Estimated by a model fitted to DFT

beta-Si3N4 (P63/m), complex of interstitial Li and a Li interstitial; estimated HSE06; binding energy (positive if they attract) (Fermi level at the valence band's top) -0.52 eV
4H-SiC, interstitial F next to interstitial N; ML-predicted HSE06; charge-conserving binding energy for F_i(-1) + N_i(-1) → F_i–N_i(-2) 0.45 eV
α-quartz SiO2, interstitial Na beside a Li interstitial; ML-HSE06; binding energy (positive if they attract) (between neutral defects) 3.48 eV
polar orthorhombic HfO2, Mo_Hf-Na_Hf complex; estimated HSE06; energy lowering upon pairing, Mo_Hf(-4) + Na_Hf(-3) → Mo_Hf–Na_Hf(-7) -1.51 eV
monoclinic ZrO2 (P21/c), vacant oxygen site next to a Mn_i interstitial; ML-predicted HSE06; Fermi-level-dependent binding energy at the host's own trapped hole's level -1.02 eV
zinc-blende InP, single Ga atom replacing In paired with the Si_P substitutional defect at nearest-neighbour distance; ML-estimated HSE06; binding energy (Fermi level at mid-gap) 0.13 eV
diamond, Mn at an interstitial site paired with an extra Be atom between lattice sites at nearest-neighbour distance; surrogate HSE06; pair binding energy for a Fermi level at the valence band's top -0.95 eV
alpha-Al2O3 (R-3c), Mn on Al's site next to Zr on Al's site; ML-predicted HSE06; binding energy of the neutral pair 3.55 eV
rock-salt MgO, complex of Ga at a Mg site and interstitial Ni; estimated HSE06; binding energy (positive if they attract) (Ga_Mg(+1) + Ni_i(+1) → Ga_Mg–Ni_i(+2)) -0.3 eV
InGaZnO4 (P2/m), Al_Ga-Be_Ga complex, an ordered alloy; ML-HSE06; binding energy (Fermi level at mid-gap) 0.02 eV
diamond cubic Si (Fd-3m), extra, interstitial Fe atom beside an extra, interstitial Cl atom; ML-predicted HSE06; complex binding energy with E_F at the conduction band's bottom 0.7 eV
zinc-blende SiGe, N on Si's site next to Sb on Si's site, an ordered alloy; surrogate HSE06; binding energy for E_F pinned at the valence band's top -0.1 eV